In place of calculations or measurements, all entries below give a machine-learned model's estimate of what the named method would yield. Some random noise has been added.

Question: For the Mn_Ti-Cl_O complex in rutile titania (P42/mnm), what is the binding energy for neutral defects (positive if bound) in ML-estimated HSE06? Answer: 3.58 eV.
Note that the ML-estimated r2SCAN+rVV10 interfacial work of separation (both surfaces relaxed, impurity retained by the one that binds it more strongly) for an overlayer of iridium(111) on sodium oxide (111) (antifluorite structure) with nitrogen at a coverage of 2/3 ML at the buried interface (remark: this method failed a lab check: a work of adhesion's change between two substrates) is about 0.4 J m⁻².
For the binding energy (neutral pair from neutral constituents, > 0 is attractive) of interstitial C next to interstitial Mn in 2H-MoS2 (P63/mmc), ML-estimated HSE06 yields 0.88 eV.
The ML-estimated r2SCAN functional places the interface segregation energy for substitutional arsenic on the Ge site placed at the TiZrO$_{4}$-on-germanium(100) interface (remark: an idealized interface; a learned potential made the glass) at about -0.2 eV.
This section concerns a film of aluminum(111) on lithium oxide (111) (antifluorite structure) with chlorine at 0.44 monolayer coverage at the interface (remark: this method failed a lab check: a work of adhesion's change between two substrates), whose separation energy per unit area (after relaxation, impurity kept on the side that minimizes the energy) in ML-estimated r2SCAN+rVV10 is 0.4 J m⁻².
Q: What is the ML-estimated HSE06 binding energy for neutral pair from neutral constituents (positive = bound) for Cd on In's site next to interstitial Fe in CuAu-I ordered InGaAs2 (P-4m2, an ordered alloy)? A: 1.0 eV.
We report the ML-estimated r2SCAN interface segregation energy for bismuth occupying one Si site placed at the V$_{3}$Ge-on-silicon(100) interface (remark: an idealized interface) as about -1.7 eV.
Note that the ML-estimated HSE06 binding energy (positive if they attract) (between neutral defects) for tellurium substituting for oxygen complexed with a chlorine interstitial in zircon (ZrSiO4) is about 1.87 eV.
